Within ML-r²SCAN, monoclinic Ge3Ni4Si (Pm) is found to have a shear modulus G of 74 GPa.